Output of a DFT surrogate for materials that may not exist:

* Sr2Zn8SnAu5 [P-62m]: ML-DFT (r2SCAN) CIE 1976 lightness 87
* orthorhombic Cu$_{4}$Li$_{6}$Ba$_{9}$F [#63]: ML-DFT (r2SCAN) CIE 1976 lightness 80
* Ba2Tc3Si [R-3m]: ML-DFT (r2SCAN) CIE 1976 lightness 78
* monoclinic Y$_{6}$Te$_{5}$Se [#12]: ML-r²SCAN+rVV10 CIE 1976 lightness 63